- Y4HfTa2Ag4Sn9 (Amm2): ML-r2SCAN free-carrier plasma frequency 2.70 eV